Values estimated by a neural network for real and hypothetical materials (not calculations).

Fe23 Pd3 Pt1 Sb7 (space group Cmcm, No. 63) by ML-r2SCAN meta-GGA → spectral reflectance R(λ) at 633 nm 56.4 %
Hf1 Mn16 Ta6 V1 (space group P4/mmm, No. 123) by ML-r2SCAN meta-GGA → spectral reflectance R(λ) at 633 nm 57.4 %
B3 Ba5 Bi3 Y15 (space group C2/m, No. 12) by ML-r2SCAN meta-GGA → spectral reflectance R(λ) at 633 nm 44.9 %
C2 N1 Zr4 (space group C2/m, No. 12) by ML-r2SCAN meta-GGA → spectral reflectance R(λ) at 633 nm 43.4 %
Eu1 Ni1 Tl2 (space group Cmcm, No. 63) by ML-r2SCAN meta-GGA → spectral reflectance R(λ) at 633 nm 54.8 %
Ga1 Ge7 Hf4 (space group I-4m2, No. 119) by ML-r2SCAN meta-GGA → spectral reflectance R(λ) at 633 nm 57.1 %
ordered Zn0.5Cd0.5Co2P2 (space group P4/mmm, No. 123) by ML-r2SCAN meta-GGA → spectral reflectance R(λ) at 633 nm 48.9 %
ordered La5In0.5Ga0.5S4 (space group Pnnm, No. 58) by ML-r²SCAN+rVV10 → spectral reflectance R(λ) at 633 nm 41.0 %
Cu1 Ga7 V4 (space group P-1, No. 2) by ML-r2SCAN meta-GGA → spectral reflectance R(λ) at 633 nm 54.6 %
Hf21Mn8C12Br7 (space group Fm-3m) by ML-r2SCAN meta-GGA → spectral reflectance R(λ) at 633 nm 42.9 %
Co1 V2 Zr8 (space group P4/mmm, No. 123) by ML-r2SCAN meta-GGA → spectral reflectance R(λ) at 633 nm 56.2 %
Mg3Ir2 (space group I4/mmm) by ML-r2SCAN meta-GGA → spectral reflectance R(λ) at 633 nm 59.7 %
Nb6IrPd5 (space group Cmmm) by ML-r2SCAN meta-GGA → spectral reflectance R(λ) at 633 nm 69.2 %
CaRhGa4 (space group Cmcm) by ML-r2SCAN meta-GGA → spectral reflectance R(λ) at 633 nm 67.5 %
Al1 Mo1 Si1 (space group C2, No. 5) by ML-r2SCAN meta-GGA → spectral reflectance R(λ) at 633 nm 45.2 %
ordered Zr0.5Ti0.5ZnSb2 (space group Pm, No. 6) by ML-r2SCAN meta-GGA → spectral reflectance R(λ) at 633 nm 49.2 %